{"compound": "monoclinic magnesium cadmium mercury oxide Mg₃CdHg₂O₆", "space_group": "C2/m", "method": "ML-HSE06 hybrid DFT", "high-frequency dielectric constant": 4.41}
{"compound": "tetragonal strontium lanthanum titanium nitride SrLaTiN₃", "space_group": "P4/nmm", "method": "ML-r2SCAN meta-GGA", "electronic dielectric permittivity ε_el (r2SCAN meta-GGA)": 7.71}
{"compound": "tetragonal AlCrO₄F", "space_group": "P4₁22", "method": "ML-r²SCAN+rVV10 and PBEsol+U", "high-frequency dielectric constant": 3.68}
{"compound": "tetragonal SmSF", "space_group": "P4/nmm", "method": "ML-HSE06 hybrid DFT", "high-frequency dielectric constant": 5.16}